Machine-learning estimates, not calculations

At the ML-estimated r²SCAN+rVV10 level, Zr$_3$Al$_3$C$_5$ (0001) [P6$_3$/mmc] grown on HfMo$_2$ (111) [Fd-3m] shows an ideal work of separation (W$_{sep}$) of 3.45 J/m².

According to ML-estimated r²SCAN+rVV10, ZrC (100) [Fm-3m] grown on NbGa$_3$ (001) [I4/mmm] has an ideal work of separation (W$_{sep}$) of 2.36 J/m².

At the ML-estimated r²SCAN+rVV10 level, AuSn (10-11) [P6$_3$/mmc] grown on SnS (100) [Pnma] (remark: this method failed a lab check: work of separation) shows an ideal work of separation (W$_{sep}$) of 0.63 J/m².

At the ML-estimated r²SCAN+rVV10 level, AuZn (100) [Pm-3m] grown on PbS (111) [Fm-3m] (remark: this method failed a lab check: work of separation) shows an ideal work of separation (W$_{sep}$) of 0.85 J/m².

At the ML-estimated r²SCAN+rVV10 level, cubic TiRu(111) on a rhombohedral RbLaS2(0001) substrate (remark: this method failed a lab check: work of separation) shows an ideal work of separation (W$_{sep}$) of 0.46 J/m².

According to ML-estimated r²SCAN+rVV10, PtCoO$_2$ (01-12) [R-3m] grown on Cs$_2$HgO$_2$ (110) [I4/mmm] (remark: this method failed a lab check: work of separation) has an ideal work of separation (W$_{sep}$) of 0.84 J/m².

According to ML-estimated r²SCAN+rVV10, Pm-3m LiTl(110) on I-43d Th3P4(110) (remark: this method failed a lab check: work of separation) has an ideal work of separation (W$_{sep}$) of 1.17 J/m².

According to ML-estimated r²SCAN+rVV10, Cmcm CsCuO(100) on Pnma NdBO3(101) has an ideal work of separation (W$_{sep}$) of 0.9 J/m².

According to ML-estimated r²SCAN+rVV10, TaAs (103) [I4$_1$md] grown on Ti$_3$AlC$_2$ (0001) [P6$_3$/mmc] has an ideal work of separation (W$_{sep}$) of 3.75 J/m².

According to ML-estimated r²SCAN+rVV10, P4/mmm TaRu(101) on Pmmn Ag3Sn(001) has an ideal work of separation (W$_{sep}$) of 3.04 J/m².

At the ML-estimated r²SCAN+rVV10 level, Pm-3m NbRh3(110) on C2/m Ni3Sn4(001) shows an ideal work of separation (W$_{sep}$) of 3.5 J/m².

At the ML-estimated r²SCAN+rVV10 level, Cmcm TiSi2(010) on I41/amd ScVO4(101) (remark: this method failed a lab check: work of separation) shows an ideal work of separation (W$_{sep}$) of 1.86 J/m².